Estimates for ideal, clean interfaces

{"formula": "C2/m Ta2Te3(20-1) on Cmcm Zr3AlN(021)", "xc": "ML-estimated r2SCAN+rVV10", "work of separation per unit area [J/m²]": 1.6}
{"formula": "Na2O(110) [Fm-3m]/Ga2Te5(101) [I4/m]", "xc": "ML-estimated r2SCAN+rVV10", "work of separation per unit area [J/m²]": 1.3}
{"formula": "ZnAl2O4(110) [Fd-3m]/Cu3NbS4(110) [P-43m]", "xc": "ML-estimated r2SCAN+rVV10", "work of separation per unit area [J/m²]": 1.4}
{"formula": "V2GaC(0001) [P6_3/mmc]/CrB(010) [Cmcm]", "xc": "ML-estimated r2SCAN+rVV10", "work of separation per unit area [J/m²]": 5.8}
{"formula": "Fd-3m LaNi2(100) on P63/mmc YCuO2(10-10)", "xc": "ML-estimated r2SCAN+rVV10", "remark": "this method failed a lab check: work of separation", "work of separation per unit area [J/m²]": 1.5}
{"formula": "P4/nmm AgLaOS(001) on P63/mmc CuScO2(11-20)", "xc": "ML-estimated r2SCAN+rVV10", "work of separation per unit area [J/m²]": 1.2}
{"formula": "Pt(100) [Fm-3m]/CaGeN2(001) [I-42d]", "xc": "ML-estimated r2SCAN+rVV10", "remark": "this method failed a lab check: work of separation", "work of separation per unit area [J/m²]": 3.2}
{"formula": "CuSe2(001) [Pnnm]/CsN3(101) [I4/mcm]", "xc": "ML-estimated r2SCAN+rVV10", "remark": "this method failed a lab check: work of separation", "work of separation per unit area [J/m²]": 0.4}
{"formula": "Pm-3m YB6(111) on Cm ScAl3N4(010) [wurtzite (11-20)]", "xc": "ML-estimated r2SCAN+rVV10", "remark": "this method failed a lab check: work of separation", "work of separation per unit area [J/m²]": 2.1}
{"formula": "R-3m RbNdO2(10-14) on F-43m ZnS(110)", "xc": "ML-estimated r2SCAN+rVV10", "work of separation per unit area [J/m²]": 0.6}
{"formula": "Al2O3(0001) [R-3c]/TlBiS2(0001) [R-3m]", "xc": "ML-estimated r2SCAN+rVV10", "work of separation per unit area [J/m²]": 0.6}
{"formula": "Fm-3m Ag(100) on Fd-3m Si(100)", "xc": "ML-estimated r2SCAN+rVV10", "remark": "this method failed a lab check: work of separation", "work of separation per unit area [J/m²]": 2}